# Estimates from a network trained on simulations for real and hypothetical materials

Q: What does ML-r²SCAN+rVV10 with HSE06 band edges give for cubic KZnF$_3$(100) on a tetragonal XeIF$_7$(001) substrate?
A: The ΔE$_v$ (KZnF$_3$ relative to XeIF$_7$) is 2.4 eV.

Task: estimate the ML-r²SCAN+rVV10 with HSE06 band edges result for tetragonal ZrO$_2$(100) on a tetragonal MgF$_2$(100) substrate.
Answer: ΔE$_v$ (ZrO$_2$ relative to MgF$_2$) 3.3 eV

Q: What does ML-r²SCAN+rVV10 with HSE06 band edges give for orthorhombic Ca$_2$Ge(011) on an orthorhombic Ca$_2$Ga$_2$O$_5$(010) substrate?
A: The ΔE$_v$ (Ca$_2$Ge relative to Ca$_2$Ga$_2$O$_5$) is 3.4 eV.

Q: What does ML-r²SCAN+rVV10 with HSE06 band edges give for cubic BaS(100) on a trigonal SrMg$_2$As$_2$(10-11) substrate?
A: The ΔE$_v$ (BaS relative to SrMg$_2$As$_2$) is -1.6 eV.

Q: What does ML-r²SCAN+rVV10 with HSE06 band edges give for tetragonal Ga$_2$Te$_5$(100) on a tetragonal Pr$_2$O$_2$Te(101) substrate (remark: 4f levels left out)?
A: The ΔE$_v$ (Ga$_2$Te$_5$ relative to Pr$_2$O$_2$Te) is -1.2 eV.

Q: What does ML-r²SCAN+rVV10 with HSE06 band edges give for Pnma SrHfO3(101) on Fd-3m Si(111), fit 2?
A: The ΔE$_v$ (SrHfO$_3$ relative to Si) is -3.4 eV.

Task: estimate the ML-r²SCAN+rVV10 with HSE06 band edges result for cubic ScNiSb(110) on a cubic GaAs(110) substrate.
Answer: ΔE$_v$ (ScNiSb relative to GaAs) 0.6 eV

Q: What does ML-r²SCAN+rVV10 with HSE06 band edges give for tetragonal MgF$_2$(100) on an orthorhombic K$_2$PtS$_2$(011) substrate?
A: The ΔE$_v$ (MgF$_2$ relative to K$_2$PtS$_2$) is -6.6 eV.

Q: What does ML-r²SCAN+rVV10 with HSE06 band edges give for Fd-3m CoCr2O4(100) on F-43m YPtSb(110)?
A: The ΔE$_v$ (CoCr$_2$O$_4$ relative to YPtSb) is -2.2 eV.

Q: What does ML-r²SCAN+rVV10 with HSE06 band edges give for rhombohedral CdCN$_2$(01-12) on a tetragonal Pb$_2$ZrTiO$_6$(110) [perovskite (100)] substrate?
A: The ΔE$_v$ (CdCN$_2$ relative to Pb$_2$ZrTiO$_6$) is 0.3 eV.

Task: estimate the ML-r²SCAN+rVV10 with HSE06 band edges result for stannite Ag$_2$ZnSnS$_4$(001) on a monoclinic Ta$_2$O$_5$(100) substrate.
Answer: ΔE$_v$ (Ag$_2$ZnSnS$_4$ relative to Ta$_2$O$_5$) 3.5 eV

Task: estimate the ML-r²SCAN+rVV10 with HSE06 band edges result for orthorhombic Na$_2$PtO$_2$(001) on an orthorhombic BaPdS$_2$(110) substrate.
Answer: ΔE$_v$ (Na$_2$PtO$_2$ relative to BaPdS$_2$) -0.1 eV

Q: What does ML-r²SCAN+rVV10 with HSE06 band edges give for P4/nmm Ba2OTe(001) on 6H SiC(0001)B?
A: The ΔE$_v$ (Ba$_2$OTe relative to SiC) is -0.2 eV.

Q: What does ML-r²SCAN+rVV10 with HSE06 band edges give for thortveitite-type In$_2$Si$_2$O$_7$(110) on a tetragonal CdZnTe$_2$(100) [zincblende (110)] substrate?
A: The ΔE$_v$ (In$_2$Si$_2$O$_7$ relative to CdZnTe$_2$) is -3.2 eV.

Task: estimate the ML-r²SCAN+rVV10 with HSE06 band edges result for orthorhombic KNbO$_3$(100) on a trigonal SiO$_2$(10-10) substrate.
Answer: ΔE$_v$ (KNbO$_3$ relative to SiO$_2$) 1.2 eV

Task: estimate the ML-r²SCAN+rVV10 with HSE06 band edges result for tetragonal Hg$_2$GeSe$_4$(001) on an orthorhombic AlInN$_2$(100) [wurtzite (11-20)] substrate.
Answer: ΔE$_v$ (Hg$_2$GeSe$_4$ relative to AlInN$_2$) 0.0 eV